Estimated by a model fitted to DFT

Calculations on monoclinic Nb$_6$C$_5$(11$\bar{1}$)/tetragonal V$_5$Si$_3$(101) with ML-r2SCAN+rVV10 yield a work of separation of 4.66 J m⁻².